Machine-learning estimates, not calculations

formula & space group & case & functional & remark & result \\
\hline
wurtzite BeO & - & Ga on Be's site next to interstitial Li & surrogate HSE06 & shallow levels aren't counted & +2/0 transition level relative to the CBM (downward) 3.47 eV \\
2H-WSe2 & P63/mmc & single P atom replacing Se immediately neighbouring the Si_Se substitutional defect & ML-estimated HSE06 & - & charge-neutral pair binding energy 0.51 eV \\
diamond-cubic Ge & Fd-3m & N_Ge substitution next to O on the Ge site & surrogate HSE06 & - & binding energy (positive if they attract) (N_Ge(0) + O_Ge(0) → N_Ge–O_Ge(0)) 2.18 eV \\
bixbyite In2O3 & Ia-3 & C on the O site paired with a Cu_i interstitial & estimated HSE06 & - & charge-neutral pair binding energy 1.17 eV \\
AlAs & - & interstitially diffusing I carrying total charge -1, zinc-blende & ML-predicted r2SCAN & - & migration barrier 1.1 eV \\
beta-Si3N4 & P63/m & P on N's site next to interstitial K & ML-HSE06 & - & complex binding energy for total charge +2 -0.28 eV \\
wurtzite AlN & - & complex of manganese replacing an aluminum atom and substitutional yttrium on the aluminum sublattice & ML-predicted HSE06 & shallow levels aren't counted & transition level above valence band (+1/0) 1.33 eV \\
rhombohedral LaAlO3 & R-3c & F_O substitution next to a Zn_La substitution & ML-estimated HSE06 & - & pair binding energy for a Fermi level at the conduction band's bottom 0.78 eV \\
zinc-blende GaAs & F-43m & Zr_Ga-N_i pair & estimated HSE06 & shallow levels aren't counted & transition level above valence band (+1/0) 0.21 eV \\
zinc-blende BN & - & Sr on B's site next to interstitial O & ML-estimated HSE06 & - & binding energy (Fermi level at the conduction band's bottom) 0.2 eV \\
diamond cubic Si & Fd-3m & Al on Si's site next to Ga on Si's site & ML-predicted HSE06 & shallow levels aren't counted & depth of the -1/-2 level below the CBM 0.29 eV \\
Cu2O & Pn-3m & Al migration by the interstitial mechanism, cuprite, charge +1 & ML-estimated HSE06 & - & activation energy for migration 0.68 eV \\
monoclinic HfO2 & P21/c & N_O-N_i pair & estimated HSE06 & - & binding energy of the -4 complex -0.56 eV \\
sapphire (Al2O3) & - & one Sn atom in place of a host Al atom and Zr on the Al sublattice on neighbouring sites & estimated HSE06 & - & neutral complex dissociation energy 2.07 eV \\
HfZrO4 & Pc & Ga-on-Hf substitution and Te substituting for O side by side, an ordered alloy & estimated HSE06 & - & complex binding energy, Ga_Hf(-1) + Te_O(0) → Ga_Hf–Te_O(-1) 1.29 eV \\
4H-SiC & - & Co_C-P_Si complex & surrogate HSE06 & shallow levels aren't counted & ε(+1/0) − E_V 1.26 eV \\
cubic GaP & - & nearest-neighbour configuration of substitutional F on the P site and Si occupying one Ga site & ML-estimated HSE06 & - & binding energy (positive if they attract) (F_P(-2) + Si_Ga(+1) + 2 e⁻ → F_P–Si_Ga(-3)) 1.59 eV \\
CuAu-I ordered InGaAs2 & P-4m2 & nearest-neighbour configuration of C occupying one In site and Ni at a site normally held by Ga, an ordered alloy & surrogate HSE06 & - & fixed-charge binding energy (q = 0) 0.35 eV \\
monoclinic ZrO2 & P21/c & Ta on Zr's site next to interstitial Co & ML-HSE06 & shallow levels aren't counted & -1/-2 charge-state transition energy above the VBM 5.13 eV \\
InGaZnO4 & P2/m & Si at a site normally held by Zn as a nearest neighbour of Mn substituting for Zn, an ordered alloy & surrogate HSE06 & - & association energy for Mn_Zn(+1) + Si_Zn(+2) → Mn_Zn–Si_Zn(+3) -0.46 eV \\
GaSb & F-43m & interstitial B atom in charge state +3, zinc-blende & ML-HSE06 & - & hopping barrier for long-range diffusion 0.97 eV \\
α-quartz SiO2 & P3221 & Li on Si's site next to a vacancy of O & ML-estimated HSE06 & - & binding energy for all-neutral constituents 4.93 eV \\
zinc-blende InP & - & Ru in interstitial configuration, q = 0 & surrogate r2SCAN & - & migration barrier 0.96 eV \\
rutile GeO2 & P42/mnm & Zn occupying one Ge site as a nearest neighbour of C occupying one Ge site & estimated HSE06 & - & binding energy associated with C_Ge(0) + Zn_Ge(-1) → C_Ge–Zn_Ge(-1) 0.88 eV \\
wurtzite GaN & - & interstitial Be next to interstitial F & ML-HSE06 & - & binding energy with pair and constituents neutral 4.14 eV \\
A-type La2O3 & - & first-neighbour pair formed by N at a site normally held by O and an interstitial Mn atom & ML-predicted HSE06 & - & binding energy for all-neutral constituents 2 eV \\
zinc-blende SiGe & - & one Ga atom in place of a host Ge atom in the first coordination shell of Pd on the Ge sublattice, an ordered alloy & ML-predicted HSE06 & - & charge-neutral pair binding energy 0.48 eV \\
diamond & - & complex of Se occupying one C site and a single C interstitial at nearest-neighbour separation & ML-estimated HSE06 & - & binding energy at E_F = the conduction band's bottom 4.74 eV \\
bixbyite Sc2O3 & - & Ca on Sc's site next to Cl on O's site & ML-HSE06 & shallow levels aren't counted & transition level above valence band (0/-1) 5.42 eV \\
ceria (CeO2) & Fm-3m & interstitial C atom and interstitial Ni on neighbouring sites & ML-HSE06 & shallow levels aren't counted & (0/-2) level measured from the valence band maximum 3.01 eV \\
hafnon, HfSiO4 & - & one C atom in an interstitial position as a nearest neighbour of Hf on the Si sublattice & estimated HSE06 & - & fixed-charge binding energy for Hf_Si(-2) + C_i(-2) → Hf_Si–C_i(-4) 0.92 eV \\
TaC & Fm-3m & Au_Ta + V_Ta complex, rock-salt & ML-predicted r2SCAN & - & rate-limiting migration barrier 4.63 eV \\